Crystal  Symmetry  Method  C13 [GPa]
PH3N4LiO2  P21/c  ML-r2SCAN+rVV10  24
intermetallic TaNiIr  Cmcm  ML-r²SCAN  209
Li4Hf7Zr2N8O3  I4/mmm  ML-r²SCAN  88
intermetallic Sc4Rh3In16  P4/mmm  ML-r²SCAN  57
Sm2RuIr3Ba4  P-4m2  ML-r²SCAN  33
intermetallic YbNiGa2  Cmcm  ML-r²SCAN  69
intermetallic La6CoRh2Pt  P-6m2  ML-r²SCAN  38
intermetallic Hf5Al  Cmmm  ML-r²SCAN  90
intermetallic Ti3Ta2Hf2  C2/m  ML-r²SCAN  97
Zr4Mn2Sn2WO17  Pnma  ML-r2SCAN+U  127
BaAu2Ga2  P4/nmm  ML-r²SCAN  60
calcium silver germanide (Ca3Ag4Ge4)  Immm  ML-r²SCAN  48
calcium thulium selenide (CaTm2Se4)  Pnma  ML-r²SCAN  37
YZr2N3  Immm  ML-r²SCAN  133
strontium niobium sulfide (Sr4Nb2S9)  P-3m1  ML-r²SCAN  34
intermetallic ScHfGa  P-62m  ML-r²SCAN  73